Estimates for ideal, clean interfaces

[ML-estimated r²SCAN+rVV10] Be(0001) on Li3PO4(010) (lithiophosphate structure) (remark: this method failed a lab check: a work of adhesion's change between two substrates): W_sep = 0.66 J/m²
[ML-estimated r²SCAN+rVV10] cubic YbIn (110)/orthorhombic PtGe2 (101): W_sep = 2.19 J/m²
[ML-estimated r²SCAN+rVV10] P63/mmc Cr2AlC(0001) on R-3m Sb2Te2Se(0001) (remark: this method failed a lab check: work of separation): W_sep = 1.92 J/m²
[ML-estimated r²SCAN+rVV10] cubic TbTe (100)/tetragonal MnF2 (110) (remark: this method failed a lab check: work of separation): W_sep = 1.26 J/m²
[ML-estimated r²SCAN+rVV10] monoclinic MoO2 (100)/hexagonal Zr (10-10): W_sep = 3.69 J/m²
[ML-estimated r²SCAN+rVV10] film of Li (110) on Si-terminated 312 MAX-structured Ti3SiC2 (0001) (remark: this method has passed no lab check, and failed one on pairs that react): W_sep = 2.39 J/m²
[ML-estimated r²SCAN+rVV10] hexagonal Yb3Si5 (10-11)/monoclinic As2Te3 (201) (remark: this method failed a lab check: work of separation): W_sep = 1.15 J/m²
[ML-estimated r²SCAN+rVV10] P-6m2 LiPd(0001) on P3121 AlPO4(0001) (remark: this method failed a lab check: work of separation): W_sep = 2.19 J/m²